Within ML-r2SCAN+rVV10 with HSE06 band edges, a N atom occupying a S lattice site (N_S) in SnS2 (R-3m) (remark: further charges may be stable) is found to have an acceptor level (0/-) above E_v of 1.34 eV.

F on Se's site in Ag2PSe3 (P212121) was studied in ML-HSE06 (remark: further charges may be stable), where its acceptor level (0/-) above E_v equals 0.84 eV.